Approximate values from a learned model for known or invented materials (not first-principles results)

1. boron arsenide (001) contacted by LaGa2: ML-r2SCAN interfacial energy γ 0.09 J m⁻²
2. Mg3GeO (Imm2), O migration by the vacancy mechanism, charge: -2, path: the easiest: ML-r²SCAN on a learned potential's paths migration barrier 2.34 eV
3. Ta3C2S2 (P-3m1), (10-12) surface: ML-r²SCAN+rVV10 work function Φ 4.64 eV
4. Sr5Sn2As2S4 (#5): ML-r²SCAN and r²SCAN+rVV10 static relative permittivity 16.4